compound	symmetry	functional	shear modulus [GPa]
Cs6Na2In4Bi7Au3	Cmc2_1, no. 36	ML-r2SCAN+rVV10	9.1
Lu3Nb2N6	P-3m1, no. 164	ML-DFT (r2SCAN)	115
SrCr6Te8	R-3	ML-DFT (r2SCAN)	17.5
Ba3Rh2Zn4	C2/m, no. 12	ML-DFT (r2SCAN)	13.7
KRbTa2MnO8	R3m, no. 160	ML-DFT (r2SCAN)	120
K8Na16AsP7O32	P-1	ML-DFT (r2SCAN)	26.7
Zn4TeS3	P-4m2, no. 115	ML-r2SCAN+rVV10	31.7
Cu4TiSe4	P-43m, no. 215	ML-r2SCAN+rVV10	32.2
Zr3Ta2Se8S	Cmme	ML-r2SCAN+rVV10	29.2
Ca2Sm3Pd3	P1	ML-DFT (r2SCAN)	17.5
Ti4SiSe	C2/m, no. 12	ML-DFT (r2SCAN)	79
NaSbSeS	R3m, no. 160	ML-r2SCAN+rVV10	23.0
Y5CoGe3Bi4	P2/m, no. 10	ML-DFT (r2SCAN)	34.7
GeV2MoO10	C2/m, no. 12	ML-r2SCAN+U	45.5
TlCeSe2	R-3m, no. 166	ML-DFT (r2SCAN)	20.9
Ba2AgF6	Cmce, no. 64	ML-DFT (r2SCAN)	19.8